{"formula": "magnesium hexafluoroarsenate", "sg": "P-1, #2", "xc": "ML-HSE", "predicted band gap Eg [eV]": 7.84}
{"formula": "BaGaIO6", "sg": "P312, #149", "xc": "ML-HSE", "predicted band gap Eg [eV]": 4.54}
{"formula": "FeK2O6Th", "sg": "Fm-3m, #225", "xc": "ML-HSE", "predicted band gap Eg [eV]": 0.00}
{"formula": "In3Nb12Pt3SrZn", "sg": "Pmmm, #47", "xc": "ML-HSE", "predicted band gap Eg [eV]": 0.00}